RuMo₂Se₄ [P1̄], Hᵢ | ML-DD-RSH-CAM (remark: further charges may be stable) | (0/+) thermodynamic transition level above the valence band edge 0.81 eV